Ti$_{12}$Ga$_3$CoRe$_3$Rh (R$\bar{3}$m)
functional: ML-r2SCAN meta-GGA
shear modulus: 67 GPa

PbMnTeO6 (P63mc)
functional: ML-r2SCAN+U
shear modulus: 52 GPa

AgBiSnTe$_3$ (silver bismuth tin telluride) (P2$_1$/m)
functional: ML-r2SCAN+rVV10
shear modulus: 15.3 GPa

ZnAg$_5$BPd$_7$W (P3m1)
functional: ML-r2SCAN meta-GGA
shear modulus: 44.0 GPa

NbPd6Ni (Pmm2)
functional: ML-r2SCAN meta-GGA
shear modulus: 66 GPa

Li$_3$GaN$_2$ (lithium gallium nitride) (Ia$\bar{3}$)
functional: ML-r2SCAN meta-GGA
shear modulus: 97 GPa

La$_3$Y$_{15}$Co$_3$Ni$_5$ intermetallic (Cmmm)
functional: ML-r2SCAN meta-GGA
shear modulus: 19.9 GPa

Sr$_3$Sn$_9$Ir$_9$Pt$_4$Pb (P3m1)
functional: ML-r2SCAN meta-GGA
shear modulus: 45.2 GPa

La2MgVO6 (R-3)
functional: ML-r2SCAN+U
shear modulus: 76 GPa

Ca2AuGa3 (Cm)
functional: ML-r2SCAN meta-GGA
shear modulus: 37.3 GPa

ZnZr$_4$S$_8$ (zinc zirconium sulfide) (P3m1)
functional: ML-r2SCAN meta-GGA
shear modulus: 26.1 GPa

LiBaBS$_3$ (P2$_1$/c)
functional: ML-r2SCAN+rVV10
shear modulus: 17.5 GPa

TbMnZn intermetallic (P6$_3$mc)
functional: ML-r2SCAN meta-GGA
shear modulus: 39.3 GPa

Pd$_{16}$Co$_{13}$Ga$_{19}$ intermetallic (Amm2)
functional: ML-r2SCAN meta-GGA
shear modulus: 54 GPa

LaCo$_3$Ga$_2$ intermetallic (P6/mmm)
functional: ML-r2SCAN meta-GGA
shear modulus: 52 GPa

Y$_5$ZnAl$_4$ intermetallic (P4/mmm)
functional: ML-r2SCAN meta-GGA
shear modulus: 38.4 GPa